Machine-learning estimates for known or invented materials (not first-principles results)

- C24H32N8O6S2 [#2]: ML-r2SCAN+rVV10 elastic stiffness C66 8 GPa
- Na5SnBi4 [P4/mmm]: ML-r2SCAN+rVV10 elastic stiffness C66 16 GPa
- CoSb2O4 [#29]: ML-r2SCAN+rVV10 elastic stiffness C66 29 GPa
- Re6W2Se4O39 [#14]: ML-r2SCAN+rVV10 elastic stiffness C66 26 GPa
- Nb2AuC [#99]: ML-r2SCAN elastic stiffness C66 83 GPa
- ScSC2 [#9]: ML-r2SCAN elastic stiffness C66 47 GPa
- NbCaC [#59]: ML-r2SCAN elastic stiffness C66 69 GPa
- Y3Bi2Sb [C2/m]: ML-r2SCAN+rVV10 elastic stiffness C66 35 GPa
- La6MgTi [#139]: ML-r2SCAN elastic stiffness C66 23 GPa
- F2Pd13 [#2]: ML-r2SCAN elastic stiffness C66 35 GPa
- CoSbS (cobalt sulfoantimonide) [#61]: ML-r2SCAN elastic stiffness C66 89 GPa
- Ca3FeGa3 [#12]: ML-r2SCAN elastic stiffness C66 31 GPa